# Values estimated by a neural network for materials that may not exist

Compound & Space group & System & Method & Remark & Result \\
\hline
β-(Al$_{0.75}$Ga$_{0.25}$)$_{2}$O$_{3}$–β-Al$_{0.75}$In$_{0.25}$GaO$_{3}$ heterointerface grown on β-Al$_{0.25}$Ga$_{1.75}$O$_{3}$(−201) & - & - & an ML model of a dielectric-dependent hybrid+SOC & this method failed a lab check & electron barrier from the first layer into the second -0.72 eV \\
film of Fe(110) on Sn-terminated CaSnO$_{3}$(010) (orthorhombic perovskite type) & - & - & ML-r2SCAN+rVV10 & this method failed a lab check & work of separation 2.58 J/m² \\
Cd2InAlO5 & P63/mmc & Cd migration by the vacancy mechanism, charge: 2, path: the easiest & ML-HSE06 on a learned potential's paths & - & migration barrier 0.97 eV \\
P-4m2 CdZnTe2(100) [zincblende (110)] on Fd-3m Ge(100) & - & - & ML-r2SCAN+rVV10 with HSE06 band edges & - & valence offset (film less substrate) -0.86 eV \\
AlAs/AlAs0.3125Sb0.6875 on GaAs(001) & - & - & ML-HSE06+SOC & this method failed a lab check & electron barrier from the first layer into the second -0.10 eV \\
LaPt$_{2}$Ga$_{2}$ & #129 & - & ML-r2SCAN+rVV10 & - & bulk modulus 133 GPa \\
TaMn$_{6}$Sn$_{6}$ & #191 & neutral Ta-site vacancy (VTa), in the tantalum-rich limit & ML-DFT (r2SCAN) & - & formation energy 0.78 eV \\
GeS(100) (Pnma)/ThCl$_{4}$(100) (I4$_{1}$/amd) heterostructure & - & - & ML-r2SCAN+rVV10 with HSE06 band edges & - & valence offset (film less substrate) 3.67 eV \\
Ca2GeSnTe6 & P21/c & temperature: 300 & ML-DFT (r2SCAN) & - & mean lattice thermal conductivity with one isotope of each element at 300 K by the Boltzmann equation in r2SCAN 0.61 W/(m K) \\
ScNiSi deposited on 6H-SiC(000-1) & - & - & ML-DFT (r2SCAN) & - & interface energy 1.72 J/m² \\
Ag(001) on HfSi2(111) (C49 structure) & - & - & ML-r2SCAN+rVV10 & this method failed a lab check & work of separation 1.91 J/m² \\
In$_{0.0625}$Al$_{0.4375}$Ga$_{0.5}$As–In$_{0.1875}$Ga$_{0.8125}$As$_{0.75}$P$_{0.25}$ heterointerface grown on InP(001) & - & - & ML-HSE06+SOC & this method failed a lab check & hole barrier from the first layer into the second -0.15 eV \\
film of Ni(001) on C(111) (diamond structure) & - & - & ML-r2SCAN+rVV10 with HSE06 band edges & - & electron barrier 3.98 eV \\
(110)-oriented fcc Zr surface & - & - & ML-DFT (r2SCAN) & - & work function 3.36 eV \\
Li$_{6}$GdTaO$_{8}$ & #3 & neutral O-site vacancy (VO), in the oxygen-rich limit & ML-hybrid DFT (HSE06) & - & formation energy 0.86 eV \\
film of Sn(100) on PbO(001) (litharge type) & - & - & ML-r2SCAN+rVV10 with HSE06 band edges & - & electron barrier 1.00 eV \\